{"formula": "junction between In0.1875Ga0.8125As0.625Sb0.375 and In0.75Ga0.25As0.625P0.375, pseudomorphic on GaAs(001)", "xc": "ML-HSE06 + spin-orbit coupling", "remark": "this method failed a lab check", "VBO (In0.1875Ga0.8125As0.625Sb0.375 − In0.75Ga0.25As0.625P0.375) [eV]": 0.6}
{"formula": "TiMg2", "sg": "I4/mmm, tetragonal", "case": "paired Mg-on-Ti and Ti-on-Mg antisites, charge: 0", "xc": "ML-r²SCAN", "defect formation energy E_form of a closely spaced antisite pair [eV]": 0.9}
{"formula": "Ga19Se64S17 glass", "xc": "ML-r2SCAN with HSE06's shift", "remark": "a learned potential made the glass; this method failed a lab check", "predicted optical band gap (Tauc) [eV]": 1.4}
{"formula": "K2ZnHfSeS3", "sg": "Cm, monoclinic", "case": "paired Se-on-K and K-on-Se antisites, charge: 0", "xc": "ML-r2SCAN+rVV10", "defect formation energy E_form of a closely spaced antisite pair [eV]": 3.3}